PON (P1) by ML-r2SCAN → electronic permittivity by r2SCAN 3.1